Estimates from a network trained on simulations:

rhombohedral ZnAlSbTe (R3m), magnesium substituting for aluminum (Mg(Al)), in the growth regime where the defect forms most readily; ML-r2SCAN+rVV10 with HSE06 band edges (remark: further charges may be stable); charge-state 0 formation energy (E_F at the VB maximum) 1.42 eV
cubic MgZn3Se4 (P-43m), copper substituting for zinc (Cu(Zn)), in the growth regime where the defect forms most readily; ML-r2SCAN with HSE06 band edges (remark: further charges may be stable); charge-state 0 formation energy (E_F at the VB maximum) 0.58 eV
Sb4Se3S3 (Pmc21), Ni on Sb's site, in the growth that favours it most; ML-r2SCAN+rVV10 with HSE06 band edges (remark: further charges may be stable); charge-state 0 formation energy (E_F at the VB maximum) 1.38 eV
orthorhombic Ba3SrO4 (Cmmm), praseodymium substituting for strontium (Pr(Sr)), in the growth regime where the defect forms most readily; ML-r2SCAN with HSE06 band edges (remark: further charges may be stable); charge-state 0 formation energy (E_F at the VB maximum) -0.06 eV